Neural-network predictions for possibly hypothetical materials:

Within ML-DFT (r2SCAN), amorphous Si₀.₈₈Y₀.₁₂O₁.₉₄ (remark: a learned potential made the glass) is found to have a formation energy of -3.01 eV/atom.

Within an ML model of a dielectric-dependent hybrid+SOC, the Ba₀.₅Pb₀.₅SnO₃/Ba₀.₅Pb₀.₅TiO₃ heterojunction on a (001) PrScO₃ substrate (remark: this method failed a lab check) is found to have a hole barrier from the first layer into the second of -0.73 eV.

Within ML-DFT (r2SCAN), a dilute Ir dopant in bcc columbium is found to have a heat of solution from its element of -1.84 eV.

amorphous Te₀.₅₇Ga₀.₁₉Ge₀.₁₃Sb₀.₁₁ was studied in ML-hybrid DFT (HSE06) (remark: a learned potential made the glass), where its estimated gap without tail states equals 1.45 eV.